ML estimates for possibly hypothetical materials (not first-principles results).

According to ML-HSE06, glassy Ga24La10.4Y5.6O60 (remark: a learned potential made the glass) has a predicted bandgap with tail states of 4.65 eV.
According to ML-r²SCAN+D3, glassy GeSbTe (atomic ratio Ge:Sb:Te = 26:17:57) (remark: a learned potential made the glass) has a predicted E_g excluding tail states of 0.95 eV.
According to ML-HSE06, glassy Si–Al–Y–Ti–O–N (21.5 at.% Si, 10.3 at.% Al, 6.4 at.% Y, 1.6 at.% Ti, 38.6 at.% O and 21.7 at.% N) (remark: a learned potential made the glass) has a predicted bandgap with tail states of 3.81 eV.
At the ML-r²SCAN level, amorphous Si63Sr37 oxynitride with 17% N (remark: a learned potential made the glass) shows a predicted bandgap with tail states of 3.51 eV.
According to ML-HSE06, amorphous Si96Mg4 oxynitride with 20% N (remark: a learned potential made the glass) has a predicted bandgap with tail states of 4.89 eV.
According to ML-r²SCAN, amorphous Ti58Si42 oxide (remark: a learned potential made the glass) has a predicted bandgap with tail states of 3.06 eV.
At the ML-r²SCAN+D3 level, glassy GeSiSeS (atomic ratio Ge:Si:Se:S = 23:20:26:31) (remark: a learned potential made the glass) shows a predicted E_g excluding tail states of 2.03 eV.
According to ML-HSE06, glassy Si–Ta–Y–O–N (17.2 at.% Si, 15.8 at.% Ta, 2.1 at.% Y, 40.9 at.% O and 24 at.% N) (remark: a learned potential made the glass) has a predicted bandgap with tail states of 3.34 eV.
At the ML-r²SCAN level, glassy Al–Si–O–N (28.8 at.% Al, 12.9 at.% Si, 36.7 at.% O and 21.6 at.% N) (remark: a learned potential made the glass) shows a predicted bandgap with tail states of 3.25 eV.
At the ML-HSE06 level, glassy Si–Al–O–N (33.4 at.% Si, 2.9 at.% Al, 49.1 at.% O and 14.7 at.% N) (remark: a learned potential made the glass) shows a predicted bandgap with tail states of 4.98 eV.
According to ML-r²SCAN, glassy Si20.4Mg13.1Y3.5Al1.5O61.5 (remark: a learned potential made the glass) has a predicted bandgap with tail states of 4.44 eV.
At the ML-r²SCAN level, glassy Si23.2La10.5Ti1.4O64.9 (remark: a learned potential made the glass) shows a predicted bandgap with tail states of 3.96 eV.
At the ML-r²SCAN level, glassy Si25.5La9.4O65.1 (remark: a learned potential made the glass) shows a predicted bandgap with tail states of 4.53 eV.
According to ML-r²SCAN, amorphous Y49Si26Al13Ta12 oxide (remark: a learned potential made the glass) has a predicted bandgap with tail states of 4.27 eV.
According to ML-HSE06, glassy Ga25.9Al12.1Mg2.4O59.5 (remark: a learned potential made the glass) has a predicted bandgap with tail states of 4.36 eV.
At the ML-r²SCAN+D3 level, glassy GeSiSbS (atomic ratio Ge:Si:Sb:S = 14:14:44:28) (remark: a learned potential made the glass) shows a predicted E_g excluding tail states of 1.26 eV.
At the ML-HSE06 level, glassy Al17Si12.6Sr9.9O60.6 (remark: a learned potential made the glass) shows a predicted bandgap with tail states of 5.32 eV.
At the ML-HSE06 level, glassy SiSbSeS (atomic ratio Si:Sb:Se:S = 19:16:20:45) (remark: a learned potential made the glass) shows a predicted E_g excluding tail states of 2.80 eV.
According to ML-r²SCAN, glassy Si16.8Al15.4La4.4O63.4 (remark: a learned potential made the glass) has a predicted bandgap with tail states of 4.28 eV.
According to ML-r²SCAN, glassy Si–Mg–Sc–O–N (28.5 at.% Si, 6.1 at.% Mg, 3.4 at.% Sc, 49.6 at.% O and 12.4 at.% N) (remark: a learned potential made the glass) has a predicted bandgap with tail states of 3.45 eV.
According to ML-r²SCAN, glassy Mg–Ta–O–N (30.9 at.% Mg, 13.9 at.% Ta, 34.8 at.% O and 20.5 at.% N) (remark: a learned potential made the glass) has a predicted bandgap with tail states of 2.81 eV.
According to ML-r²SCAN, glassy Y13.2Al12.4Si12O62.4 (remark: a learned potential made the glass) has a predicted bandgap with tail states of 4.52 eV.
At the ML-HSE06 level, glassy Si–Ta–Ti–O–N (22.4 at.% Si, 9.9 at.% Ta, 1.7 at.% Ti, 52.1 at.% O and 13.9 at.% N) (remark: a learned potential made the glass) shows a predicted bandgap with tail states of 3.46 eV.
At the ML-HSE06 level, glassy SnGeTe (atomic ratio Sn:Ge:Te = 21:11:68) (remark: a learned potential made the glass) shows a predicted E_g excluding tail states of 1.15 eV.